Surrogate-model predictions

Al(111) [Fm-3m]/ZrH2(101) [I4/mmm] by ML-predicted r2SCAN+rVV10 => ideal work of separation 1.9 J/m^2
Ti3InN(100) [Pm-3m]/RuGa2(111) [Fddd] by ML-predicted r2SCAN+rVV10 (remark: this method failed a lab check: work of separation) => ideal work of separation 2.7 J/m^2
P63/mmc Mg(0001) on P63/mmc MnTe(0001) by ML-predicted r2SCAN+rVV10 (remark: this method failed a lab check: work of separation) => ideal work of separation 0.7 J/m^2
Fe(100) [Im-3m]/ZrPtGe(101) [Pnma] by ML-predicted r2SCAN+rVV10 => ideal work of separation 3.8 J/m^2
Ce(001) on top of B-ended AlB2(0001) by ML-predicted r2SCAN+rVV10 (remark: this method has passed no lab check, and failed one on pairs that react) => ideal work of separation 3.9 J/m^2
Im-3m Fe(111) on Pnnm PtGe2(110) by ML-predicted r2SCAN+rVV10 => ideal work of separation 3.2 J/m^2
R-3m Bi3Se4(0001) on Pnma Cd2GeAs4(100) by ML-predicted r2SCAN+rVV10 (remark: this method failed a lab check: work of separation) => ideal work of separation 0.3 J/m^2
Pt(111) [Fm-3m]/CoGe(110) [C2/m] by ML-predicted r2SCAN+rVV10 => ideal work of separation 3.6 J/m^2
R32 Ni3Se2(11-20) on I-42m Cu2CdSiTe4(103) by ML-predicted r2SCAN+rVV10 (remark: this method failed a lab check: work of separation) => ideal work of separation 1.6 J/m^2
PdCoO2(0001) [R-3m]/NdHg(111) [Pm-3m] by ML-predicted r2SCAN+rVV10 => ideal work of separation 4.2 J/m^2
I41md TaAs(103) on P2/c InNbO4(010) by ML-predicted r2SCAN+rVV10 (remark: this method failed a lab check: work of separation) => ideal work of separation 0.9 J/m^2
W(110) on CaMoO4(001) (scheelite structure) by ML-predicted r2SCAN+rVV10 (remark: this method failed a lab check: a work of adhesion's change between two substrates) => ideal work of separation 1.6 J/m^2
Pm-3m ScPt(111) on Cmc21 ZrGeTe4(010) by ML-predicted r2SCAN+rVV10 (remark: this method failed a lab check: work of separation) => ideal work of separation 1.5 J/m^2
Ba(110) on top of NaCl(001) by ML-predicted r2SCAN+rVV10 (remark: this method failed a lab check: a work of adhesion's change between two substrates) => ideal work of separation 0.3 J/m^2
HfIr3(100) [Pm-3m]/Lu(10-10) [P63/mmc] by ML-predicted r2SCAN+rVV10 => ideal work of separation 5.8 J/m^2
NdTe(100) [Fm-3m]/6H SiC(0001)B by ML-predicted r2SCAN+rVV10 (remark: this method failed a lab check: work of separation) => ideal work of separation 2.5 J/m^2
BaO2(001) [I4/mmm]/YOF(0001) [R-3m] by ML-predicted r2SCAN+rVV10 => ideal work of separation 0.4 J/m^2
P6/mmm YSi2(10-10) on Fm-3m ScSb(100) by ML-predicted r2SCAN+rVV10 => ideal work of separation 1.1 J/m^2
Fm-3m Au(110) on Fm-3m Co(111) by ML-predicted r2SCAN+rVV10 => ideal work of separation 2.9 J/m^2
Ni(111) on top of Nb2C(01−11) by ML-predicted r2SCAN+rVV10 (remark: this method has passed no lab check, and failed one on pairs that react) => ideal work of separation 4 J/m^2
Al(110) [Fm-3m]/ThRh3(100) [Pm-3m] by ML-predicted r2SCAN+rVV10 => ideal work of separation 5.6 J/m^2
Pt(100) [Fm-3m]/LaCuOS(001) [P4/nmm] by ML-predicted r2SCAN+rVV10 (remark: this method failed a lab check: work of separation) => ideal work of separation 2.7 J/m^2
Bi(0001) [R-3m]/Sb(0001) [R-3m] by ML-predicted r2SCAN+rVV10 => ideal work of separation 0.5 J/m^2
MoC(10-10) [P-6m2]/Al(110) [Fm-3m] by ML-predicted r2SCAN+rVV10 => ideal work of separation 3.7 J/m^2